Calculated results with some random noise added

Task: estimate the approximate HSE result for Al on Hf's site next to Lu on Hf's site in monoclinic HfO2 [P21/c] (remark: the host may rearrange around Al_Hf–Lu_Hf(+1); a lower state of Al_Hf–Lu_Hf(+1) may be missing; the host may rearrange around Al_Hf(+1)).
Answer: complex binding energy for Al_Hf⁺ + Lu_Hf⁰ → (Al_Hf–Lu_Hf)⁺ (> 0 is attractive) 1.49 eV